the YAs/3C-SiC(110) interface was studied in ML-r2SCAN with HSE06 band edges (remark: this method failed a lab check), where its φBn equals 0.69 eV.